Compound & Space group & Functional & Energy separation to the next conduction band of the same spin [eV] \\
\hline
CuMnMg2Cl4F4 & #8 & ML-r2SCAN+U & 3.73 \\